compound & space group & system & functional & remark & E$_{form}$ (E$_F$ at midgap) [eV] \\
\hline
HfS2 & Fd-3m & Eu on Hf's site, in the growth that favours it most & ML-r2SCAN with HSE06 band edges & further charges may be stable & 1.56 \\
monoclinic Ba$_2$Zr$_3$O$_8$ (barium zirconium oxide) & C2/m, No. 12 & Ba vacancy (VBa), under the most favorable growth conditions for the defect & ML-r2SCAN with HSE06 band edges & further charges may be stable & 1.31 \\
monoclinic ZnInGaO$_4$ (zinc indium gallium oxide) & P2$_1$/m, No. 11 & O self-interstitial (O$_\text{i}$), under the most favorable growth conditions for the defect & ML-r2SCAN with HSE06 band edges & further charges may be stable & 2.89 \\
Zn2BeO3 & Imm2 & N on O's site, in the growth that favours it most & ML-r2SCAN with HSE06 band edges & further charges may be stable & 2.41 \\